Surrogate-model predictions

According to estimated r2SCAN, As migration by the vacancy mechanism in ZrO2 in P42/nmc (tetragonal, on O's site, paired with a vacancy of O, charge +1) has an activation energy for migration of 2.21 eV.
According to ML-estimated HSE06, Co migration by the interstitial mechanism in Al2O3 in R-3c (corundum, charge +2) has a diffusion barrier of 3.1 eV.
According to ML-estimated r2SCAN, vacancy-mediated S_Te (V_Te partner) with charge 0 in ZnTe in F-43m (zinc-blende) has a long-range migration barrier of 1.92 eV.
According to ML-r2SCAN, the Si interstitial in charge state +2 in BAs in F-43m (zinc-blende) has a rate-limiting migration barrier of 1.58 eV.
According to ML-r2SCAN, the -1 state of the Zr_Si–V_Si complex in Si in Fd-3m (diamond-cubic) has a long-range migration barrier of 2.28 eV.
At the ML-r2SCAN level, Pt in interstitial configuration in the +2 charge state in ZrSiO4 (zircon-type) shows a rate-limiting migration barrier of 1.06 eV.
According to surrogate HSE06, the Ge interstitial, q = +2 in TiO2 in P42/mnm (rutile) has a long-range migration barrier of 1.01 eV.
According to ML-predicted r2SCAN, the I interstitial, q = +3 in zinc-blende GaP has a migration barrier of 1.57 eV.
According to ML-estimated r2SCAN, vacancy-mediated Sb diffusion in C in Fd-3m (diamond-cubic, on C's site, paired with a vacancy of C, charge -2) has an energy barrier for diffusion (excluding formation) of 9.21 eV.
At the ML-predicted r2SCAN level, mobile interstitial Sb with charge +5 in rhombohedral YOF shows an energy barrier for diffusion (excluding formation) of 2.95 eV.
According to estimated r2SCAN, Zn(i), q = 0 in SiC (3C) has a rate-limiting migration barrier of 1.4 eV.
At the ML-estimated HSE06 level, N on interstitial sites in the -1 charge state in HfO2 (monoclinic) shows a long-range migration barrier of 2.1 eV.